These calculated values have been blurred a little, so none is exact

{"compound": "diamond cubic elemental silicon", "space_group": "Fd-3m", "system": "substitutional tin impurity paired with a substitutional selenium impurity", "method": "approximate HSE06", "Eb (positive if bound) for n-type limit, EF = Ec [eV]": 1}
{"compound": "m-hafnium dioxide", "system": "strontium-on-hafnium substitution paired with an indium-on-hafnium substitution", "method": "approximate HSE06", "remark": "the host may rearrange around In_Hf–Sr_Hf(0); the host may rearrange around Sr_Hf(0)", "Eb (positive if bound) for neutral pair from neutral constituents [eV]": 0.84}
{"compound": "InGaZnO4", "space_group": "P2/m", "system": "N on O's site next to a vacancy of Zn, an ordered alloy", "method": "approximate HSE06", "remark": "N_O–v_Zn can rearrange into a lower defect", "Eb (positive if bound) for N_O^{×} + V_Zn′′ ⇌ (N_O-V_Zn)′′ [eV]": 0.41}
{"compound": "carbon", "space_group": "Fd-3m", "system": "hydrogen in an interstitial position paired with a substitutional germanium impurity", "method": "approximate HSE06", "remark": "Ge_C–H_i(0) is lower with its parts further apart", "Eb (positive if bound) for EF = Ev + Eg/2 [eV]": -0.26}
{"compound": "4H-carborundum", "system": "vanadium-on-silicon substitution paired with a chlorine-on-carbon substitution", "method": "approximate HSE06", "Eb (positive if bound) for Cl_C^{•••} + vanadium_Si^{×} ⇌ (Cl_C-vanadium_Si)^{•••} [eV]": 1.03}
{"compound": "ordered Hf0.5Zr0.5O2", "space_group": "Pc", "system": "scandium-on-hafnium substitution paired with a gallium-on-hafnium substitution, ordered alloy", "method": "approximate HSE06", "remark": "the host may rearrange around Ga_Hf–Sc_Hf(0)", "Eb (positive if bound) for Ga_Hf^{×} + Sc_Hf^{×} ⇌ (Ga_Hf-Sc_Hf)^{×} [eV]": 1.01}
{"compound": "w-aluminium nitride", "system": "scandium-on-aluminum substitution paired with a sulfur-on-nitrogen substitution", "method": "approximate HSE06", "Eb (positive if bound) for p-type limit, EF = Ev [eV]": 0.05}